Learned estimates of DFT results for possibly hypothetical materials (not first-principles results)

With ML-r2SCAN+SOC, we obtain for Mg2GaSbO6 [R3] a spin splitting of the valence band of 7.9 meV.
Calculations on Cs3Si2As3PdS12 [I4/mcm] with ML-r2SCAN+SOC yield a spin splitting of the valence band of 0.0 meV.
Calculations on BaRbH3 [P63/mmc] with ML-r2SCAN+SOC yield a spin splitting of the valence band of 0.0 meV.
With ML-r2SCAN+SOC, we obtain for Ga3In8Tl4Sb15 [Imm2] a spin splitting of the valence band of 0.6 meV.
Calculations on Mg2B24C [P1] with ML-r2SCAN+SOC yield a spin splitting of the valence band of 0.0 meV.
Calculations on C16H12Cl2O2 [P-1] with ML-r2SCAN+SOC yield a spin splitting of the valence band of 0.0 meV.
With ML-r2SCAN+SOC, we obtain for Rb2ZrCl8 [C2/m] a spin splitting of the valence band of 0.0 meV.
With ML-r2SCAN+SOC, we obtain for AlSrKH6 [F-43m] a spin splitting of the valence band of 0.0 meV.
Calculations on Ca15H14N4O [P21] with ML-r2SCAN+SOC yield a spin splitting of the valence band of 0.1 meV.
Calculations on MoLi2Na3NO4 [Cmc21] with ML-r2SCAN+SOC yield a spin splitting of the valence band of 0.1 meV.
Calculations on RhLiK2Te2 [Ibam] with ML-r2SCAN+SOC yield a spin splitting of the valence band of 0.0 meV.
With ML-r2SCAN+SOC, we obtain for C13H13ClV2O3 [P21] a spin splitting of the valence band of 0.1 meV.
Calculations on Si20H18S2 [Cmc21] with ML-r2SCAN+SOC yield a spin splitting of the valence band of 0.0 meV.
With ML-r2SCAN+SOC, we obtain for gallium triiodide [P-3c1] a spin splitting of the valence band of 0.0 meV.
With ML-r2SCAN+SOC, we obtain for AgIn3P2SeS [R3] a spin splitting of the valence band of 0.5 meV.
With ML-r2SCAN+SOC, we obtain for C15H12Cl2P2 [P-1] a spin splitting of the valence band of 0.0 meV.